| Crystal | Symmetry | Theory | Young's modulus (Y) [GPa] |
|---|---|---|---|
| Ba₇Pd₃PtRa | C2/m, monoclinic | ML-r²SCAN+rVV10 | 19.2 |
| BLa₃Re₃Si₂ | P6̄2m, hexagonal | ML-r2SCAN meta-GGA | 139 |
| BiCo₃O₃₈Sn₂Ti₁₄ | P4̄2c, tetragonal | ML-r2SCAN meta-GGA | 221 |
| AlGaPtRu | Pmmm, orthorhombic | ML-r2SCAN meta-GGA | 265 |
| Co₅Hf₄Na | Immm, orthorhombic | ML-r2SCAN meta-GGA | 161 |
| Ca₂O₆TiZr | P2₁/c, monoclinic | ML-r2SCAN meta-GGA | 254 |
| CaO₄Zn₂ | Pbcm, orthorhombic | ML-DFT (PBEsol) | 136 |
| Al₄BaNi₈Si₆SrZn₂ | Cm, monoclinic | ML-r2SCAN meta-GGA | 160 |